Estimated by a model fitted to DFT

Calculations on L12 Ni3Si(111)/cubic CoSi(110) with ML-estimated r2SCAN+rVV10 yield a work of separation W_sep of 3.7 J/m².
Calculations on orthorhombic NiGe(101)/hexagonal Tb(10-10) with ML-estimated r2SCAN+rVV10 yield a work of separation W_sep of 3.4 J/m².
Calculations on cubic CoSi(111)/1T-PtTe2(0001) with ML-estimated r2SCAN+rVV10 yield a work of separation W_sep of 1.7 J/m².
With ML-estimated r2SCAN+rVV10, we obtain for hexagonal WC(11-20)/tetragonal LuPO4(110) (remark: this method failed a lab check: work of separation) a work of separation W_sep of 1.8 J/m².
With ML-estimated r2SCAN+rVV10, we obtain for hexagonal Zr(0001)/bcc V(111) a work of separation W_sep of 4.1 J/m².
Calculations on Pt(001) on ZrSi(210) (FeB structure) with ML-estimated r2SCAN+rVV10 (remark: this method has passed no lab check, and failed one on pairs that react) yield a work of separation W_sep of 4.5 J/m².
Calculations on Fd-3m PrMg2(100) on Fm-3m MgO(100) with ML-estimated r2SCAN+rVV10 (remark: this method failed a lab check: work of separation) yield a work of separation W_sep of 0.9 J/m².
With ML-estimated r2SCAN+rVV10, we obtain for Pm-3m TbZn(110) on P-3m1 Li2CeP2(0001) (remark: this method failed a lab check: work of separation) a work of separation W_sep of 1.3 J/m².
With ML-estimated r2SCAN+rVV10, we obtain for I4/mmm Th2N2Te(102) on R-3m Ca2PI(0001) a work of separation W_sep of 0.3 J/m².
With ML-estimated r2SCAN+rVV10, we obtain for tetragonal Ni2B(101)/orthorhombic Nb3B4(001) a work of separation W_sep of 5.1 J/m².
Calculations on Pm-3m CoGa(110) on P4/mmm NbRu(101) with ML-estimated r2SCAN+rVV10 yield a work of separation W_sep of 4.2 J/m².
Calculations on Pm-3m HfRu(111) on Fd-3m YRh2(111) with ML-estimated r2SCAN+rVV10 yield a work of separation W_sep of 3.6 J/m².
With ML-estimated r2SCAN+rVV10, we obtain for tetragonal Y2BiO2(001)/cubic RuAl(100) a work of separation W_sep of 3.3 J/m².
With ML-estimated r2SCAN+rVV10, we obtain for hexagonal TaB2(10-11)/orthorhombic RuB2(001) a work of separation W_sep of 3.2 J/m².
Calculations on tetragonal Hf2Si(211)/β-BaB2O4(11-20) with ML-estimated r2SCAN+rVV10 (remark: this method failed a lab check: work of separation) yield a work of separation W_sep of 1.2 J/m².
With ML-estimated r2SCAN+rVV10, we obtain for Ba(110) on Li2SiO3(100) (lithium metasilicate structure) (remark: this method failed a lab check: a work of adhesion's change between two substrates) a work of separation W_sep of 0.4 J/m².